- tetragonal ThCo9Si2 [I41/amd]: ML-DFT (PBEsol) formation energy per atom -0.3 eV/atom
- tetragonal Hf5Ta6Nb4Sn15 [I4mm]: ML-r2SCAN meta-GGA formation energy per atom -0.2 eV/atom
- ScAgSnS3 [Pnma]: ML-r2SCAN meta-GGA formation energy per atom -1.1 eV/atom
- triclinic Sc2TaS5 [P-1]: ML-r²SCAN+rVV10 formation energy per atom -1.8 eV/atom
- tetragonal Pa4AlBiTe2 [P4/mmm]: ML-r2SCAN meta-GGA formation energy per atom -0.5 eV/atom
- monoclinic TlSb3S5 [P21/c]: ML-r²SCAN+rVV10 formation energy per atom -0.4 eV/atom
- cubic AuAl2 [Fm-3m]: ML-r2SCAN meta-GGA formation energy per atom -0.5 eV/atom
- Pd7Sb [I4/mmm]: ML-r2SCAN meta-GGA formation energy per atom -0.2 eV/atom